At the ML-r²SCAN level, HfLa on top of HfO₂ (remark: a learned potential made the glass) shows an unrelaxed W_sep of 2.99 J/m2.
At the ML-r²SCAN level, the gallium–indium anti-site defect pair in Fe2 Ga2 In1 Zn1 (Fddd) (charge: 0) shows a formation energy of a pair of neighbouring anti-site defects of 0.13 eV.
According to ML-r²SCAN+rVV10, a-Se₀.₆₅W₀.₂Sn₀.₁₅ (remark: a learned potential made the glass) has a ΔE_form of -0.38 eV per atom.
At the ML-r²SCAN level, Ba1 Mn3 N6 Sr2 (Cmce) shows a predicted bandgap of 0.00 eV.
According to ML-r²SCAN, amorphous Zn48Ga21Al21Si10 oxide (remark: a learned potential made the glass) has a static dielectric constant of 10.2.
At the ML-r²SCAN with HSE06 band edges level, a Cl_S center in Ag4 Ge2 Mn1 S7 (Cc) (remark: further charges may be stable) shows a transition level ε(0/-) measured from the VBM of 1.48 eV.
According to ML-r²SCAN+rVV10, Na5Mg (Amm2) has a bulk modulus B_0 of 10.7 GPa.
At the ML-r²SCAN level, Cu8 Ga7 O16 V1 (P6₃) shows an ε_∞ of 5.38.
According to ML-r²SCAN, Li4 Mn3 N6 Na2 (Pmn2₁) (remark: without LO-TO splitting) has an ω_max(Γ) of 815 cm⁻¹.
According to ML-r²SCAN+rVV10, R-3m KDyS2(10-14) on F-43m GaAs(111)B (remark: this method failed a lab check) has a work per unit area to separate the interface into two free surfaces of 0.85 J/m2.
According to ML-r²SCAN, the (100) surface of K2Zn2Te5 (Cmcm) has an E_vac − E_VBM of 4.68 eV.
At the ML-r²SCAN level, Be1 Ge3 O7 (Cmcm) shows a hole effective mass of 1.87 m0.
At the ML-r²SCAN+rVV10 with HSE06 band edges level, the cubic CsHgF₃ (110)/trigonal SiO₂ (101̄1) heterojunction, fit 2 shows a valence band offset E_v(film) − E_v(substrate) of 1.92 eV.
At the ML-r²SCAN level, the platinum–cobalt anti-site defect pair in Co2 Pt1 Se4 (Fd3̄m) (charge: 0) shows a formation energy of a pair of neighbouring anti-site defects of 0.95 eV.
At the ML-r²SCAN+rVV10 level, K2 Mg2 Np2 S6 Te1 (C2/m) shows a mean linear CTE at 300 K of 14.9 ×10⁻⁶ K⁻¹.
According to ML-RPBE, the Rb2 Sc2 Zn3(100) surface (P2₁/c) has a CO adsorption energy (RPBE) of -0.80 eV.
According to ML-r²SCAN+rVV10 and HSE06, C8H6FKO3 (P21/c) has an ε_s of 3.97.
At the ML-r²SCAN+rVV10 level, MgIn4P4S (R3m) (at 300 K) shows an isotopically pure κ_ph of 21.3 W/mK.
At the ML-r²SCAN level, crystalline Ti₃HfN₄ on top of ZrO₂ (remark: a learned potential made the glass; this method failed a lab check) shows an effective work function of 3.60 eV.
At the ML model of the study of adsorption in HSE06+D4 (starting from r²SCAN's structures) level, the Na3 Sb10 Te17 Tl1(001) surface (P2/m) shows an energy of adsorption of sulfur from D4-corrected HSE06 of 0.59 eV.
At the ML-r²SCAN+rVV10 level, the Y (0001)/Zr-terminated ZrB₂ (0001) (aluminium diboride type) interface (remark: this method failed a lab check) shows a reversible work per unit area to separate the interface into two free surfaces of 2.97 J/m2.
According to ML-r²SCAN+rVV10 with HSE06 band edges, single-layer PtSe₂ contacted by Ag (111) (remark: this method failed a lab check) has a Schottky barrier Φ_n of 0.73 eV.
At the ML-r²SCAN+rVV10 with HSE06 band edges level, the Ce (001)/SiO₂ (101) (α-cristobalite structure) interface shows a Schottky barrier Φ_n of 2.36 eV.
At the ML-r²SCAN+rVV10, quasi-harmonic to first order level, wurtz-stannite Cu₂CdSiSe₄ shows an average linear CTE at 300 K (r2SCAN) of 9.3 ×10⁻⁶ K⁻¹.
At the ML model of a dielectric-dependent hybrid + SOC level, the junction between PbTi₀.₇₅Zr₀.₂₅O₃ and CaSnO₃ on La₀.₅Y₀.₅Sc₀.₅Lu₀.₅O₃(001) (remark: this method failed a lab check) shows a conduction band offset E_c(second layer) − E_c(first layer) of 0.48 eV.
At the ML-HSE level, Ag1 Ba1 Bi4 In2 Pt8 Te2 (P4/nmm) shows a predicted bandgap of 0.00 eV.
At the ML-HSE06, on the structure from r²SCAN level, LaMoO3 (Pnma) shows an ε_∞ of 5.54.
According to ML-r²SCAN+rVV10, a neutral v_Te center in Al8 Sb6 Si1 Te1 (F4̄3m) (tellurium-rich environment) has an E_f of 3.82 eV.
At the ML-r²SCAN level, Ca1 Cd3 Pd12 (Im3̄m) shows a predicted bandgap of 0.00 eV.
According to ML-r²SCAN+rVV10, a-Zr₀.₅₉P₀.₂₄Si₀.₁₇O₂.₁₂ (remark: a learned potential made the glass) has a Young's modulus (Y) of 91 GPa.
According to ML-r²SCAN, O18 Ra4 Si1 Sn5 Sr2 (C2/m) has an ε_s of 19.6.
At the ML-r²SCAN+rVV10 level, Ac1 Hg1 In1 (P6₃mc) shows a bulk modulus B_0 of 56 GPa.